Compound	Space group	Functional	Electron effective mass [m_e]
ZrV2O7	Pa-3	ML-DFT (r2SCAN)	1.03
Rb7CdH24Ir5	P312	ML-DFT (r2SCAN)	1.12
Ti$_3$H$_6$N$_2$O$_4$	P2$_1$/c, no. 14	ML-r2SCAN+rVV10	3.8
Na$_2$LiFeH$_6$	P-3m1, no. 164	ML-DFT (r2SCAN)	3.6
RbSr$_7$TlGe$_7$Se$_{15}$	P-1, no. 2	ML-r2SCAN+rVV10	0.58
Pb$_3$V$_4$O$_3$F$_{19}$	Cc, no. 9	ML-r2SCAN+U	21.2
Tl$_2$CdTe$_2$	Ibam, no. 72	ML-DFT (r2SCAN)	0.32
spinel MgSc$_2$Te$_4$	-	ML-r2SCAN+rVV10	0.46